None of the values below was calculated or measured; each is a machine-learned estimate of what the named method would yield. Some random noise has been added.

For the binding energy (separated minus paired, all defects neutral) for the Ge-on-Mo substitution directly beside Sb occupying one Mo site in single-layer MoSe₂, the ML-HSE value is 1.26 eV.
Within ML-r²SCAN, the segregation energy (energy change on moving the dopant from inside the semiconductor to its most stable interface site) for Sn on a host lattice site at an interface site in the ScGe (CrB type)/Si(110) stack (remark: an idealized interface) comes to -0.5 eV.
For the E_b for neutral pair from neutral constituents (energy released on pairing) of a pair made of platinum incorporated on the lanthanum sublattice and an oxygen self-interstitial in A-La2O3, ML-HSE yields -0.4 eV.
The ML-HSE value of the interstitial trapping energy (energy before capture minus energy after, neutral charge states throughout) for the defect in silicon-I made by adding an extra W atom between lattice sites to the P3V complex is 2.5 eV.
Evaluating the binding energy (positive if they attract) (between neutral defects) for B on Ge's site next to Y on Ge's site in diamond-cubic Ge (Fd-3m) with ML-HSE gives about 1.0 eV.
For the complex formed when the C interstitial joins a vacancy whose nearest neighbours include one Ga in diamond cubic Si, ML-HSE gives the interstitial detachment energy (cost of moving the added interstitial far from the cluster, all species neutral) as 6.21 eV.
Our ML-HSE estimate of the E$_{bind}$ (positive = bound) for neutral pair from neutral constituents for the complex formed by As replacing F and vanadium replacing Ca in CaF$_{2}$ (Fm-3m) is 6.28 eV.
In the case of the P_Si substitutional defect sitting between the Nb film and the SiGe(100) surface (remark: an idealized interface), the bulk-to-interface segregation energy from ML-r²SCAN is -1.3 eV.
The ML-r²SCAN number for the interfacial segregation energy of Zn at a site normally held by Ge at the buried interface of ZrSi (FeB type)-covered Ge(110) (remark: an idealized interface) is about -1.09 eV.
If you need the dopant segregation energy (best interface site relative to the semiconductor interior, negative if the interface is preferred) for In at a site normally held by Si at the SiGe(100) face beneath a layer of Al (remark: an idealized interface), ML-r²SCAN gives -0.4 eV.
System: Bi on the Si sublattice placed at the Ca (fcc)-on-SiGe(110) interface (remark: an idealized interface); functional: ML-r²SCAN; segregation energy: about -1.3 eV.
Question: For the (Co_B + Ti_i) complex in zinc-blende boron arsenide, what is the binding energy Eb (neutral defects, energy cost of separating the pair) in ML-HSE? Answer: 2.1 eV.
Modelling vanadium on Si's site next to interstitial F in zinc-blende SiGe (F-43m, an ordered alloy) with ML-HSE, one finds that the complex binding energy (energy released on pairing) for neutral pair from neutral constituents is about 2.1 eV.
The predicted segregation energy (dopant energy at the best interface site minus that inside the semiconductor) for the Ti_i defect placed at the ScNi₅-on-SiGe(110) interface (remark: an idealized interface), using ML-r²SCAN, is about -2.3 eV.
